| formula | method | remark | electron barrier [eV] |
|---|---|---|---|
| Fm-3m Cu(111) on Fm-3m BaS(100) | ML-r2SCAN+rVV10 with HSE06 band edges | this method failed a lab check | 0.57 |
| P4/mbm Mo3B2(100) on F-43m ZnTe(100) | ML-r2SCAN+rVV10 with HSE06 band edges | this method failed a lab check | 1.39 |
| hexagonal Ta2AlC(0001)/tetragonal Sr4P2O(001) contact, coincidence cell 2 | ML-r2SCAN+rVV10 with HSE06 band edges | this method failed a lab check | -0.06 |
| fcc Ag(111)/monoclinic ZnSiO3(110) contact, coincidence cell 3 | ML-r2SCAN+rVV10 with HSE06 band edges | this method failed a lab check | 1.85 |